crystal & method & remark & W_sep [J/m2] \\
\hline
Mg(0001) on K-ended KMgF3(001) (cubic perovskite structure) & ML-r2SCAN+rVV10 & this method failed a lab check & 0.21 \\